Cu₃GaZn₂LaBa [No. 166] | ML-r2SCAN meta-GGA | shear modulus μ 21 GPa